Output of a DFT surrogate for real and hypothetical materials:

ML-r²SCAN predicts that a crystalline PtCa/amorphous ZrO2 gate stack, with 7 interfacial O atoms per nm² (remark: a learned potential made the glass; this method failed a lab check) has an effective work function of 4.1 eV.
ML-r²SCAN predicts that Ca3Ru on amorphous Al2O3 (remark: a learned potential made the glass; this method failed a lab check) has an effective work function of 3.3 eV.
ML-r²SCAN predicts that Hf3Mo on amorphous ZrO2 (remark: a learned potential made the glass; this method failed a lab check) has an effective work function of 3.7 eV.
ML-r²SCAN gives a MoOs/amorphous Al2O3 gate stack (remark: a learned potential made the glass; this method failed a lab check) an effective work function of 4.2 eV.
ML-r²SCAN gives a crystalline Tc/amorphous Al2O3 gate stack, with 4.5 interfacial O atoms per nm² (remark: a learned potential made the glass; this method failed a lab check) an effective work function of 4.9 eV.
ML-r²SCAN gives a largely disordered SnW/amorphous Al2O3 gate stack (remark: a learned potential made the glass; this method failed a lab check) an effective work function of 4.4 eV.
ML-r²SCAN gives an AuSi/amorphous ZrO2 gate stack (remark: a learned potential made the glass; this method failed a lab check) an effective work function of 4.1 eV.
ML-r²SCAN predicts that a crystalline Mo3Ru/amorphous HfSiO4 gate stack (remark: a learned potential made the glass; this method failed a lab check) has an effective work function of 4.4 eV.
ML-r²SCAN predicts that a crystalline NbTaN2/amorphous HfSiO4 gate stack (remark: a learned potential made the glass; this method failed a lab check) has an effective work function of 4.9 eV.
ML-r²SCAN predicts that a Ti3Co/amorphous HfO2 gate stack (remark: a learned potential made the glass; this method failed a lab check) has an effective work function of 3.5 eV.
ML-r²SCAN predicts that an Al3Ti/amorphous HfSiO4 gate stack (remark: a learned potential made the glass; this method failed a lab check) has an effective work function of 3.9 eV.
ML-r²SCAN gives a La3Ta/amorphous ZrO2 gate stack, with 4.5 interfacial O atoms per nm² (remark: a learned potential made the glass; this method failed a lab check) an effective work function of 3.5 eV.
ML-r²SCAN predicts that a largely disordered Hf3Ca/amorphous HfO2 gate stack, with 7 interfacial O atoms per nm² (remark: a learned potential made the glass; this method failed a lab check) has an effective work function of 3.3 eV.
ML-r²SCAN gives Sb3Ni on amorphous HfO2 (remark: a learned potential made the glass; this method failed a lab check) an effective work function of 4.7 eV.
ML-r²SCAN gives crystalline Ni3Ir on amorphous Al2O3 (remark: a learned potential made the glass; this method failed a lab check) an effective work function of 5.0 eV.
ML-r²SCAN gives a Cr3Pt/amorphous HfO2 gate stack (remark: a learned potential made the glass; this method failed a lab check) an effective work function of 4.1 eV.